Machine-learning estimates for real and hypothetical materials

We ran ML-r²SCAN+rVV10 on HfSe<sub>2</sub> monolayer in contact with Nb (110) and found that its unrelaxed work of separation W<sub>sep</sub> is 1.8 J m-2.
When Si0.34375Ge0.65625/Si0.625Ge0.3125Sn0.0625 on Ge(001) is calculated with ML-HSE06 + SOC (remark: this method failed a lab check), the CBM of Si<sub>0.625</sub>Ge<sub>0.3125</sub>Sn<sub>0.0625</sub> relative to Si<sub>0.34375</sub>Ge<sub>0.65625</sub> is -0.2 eV.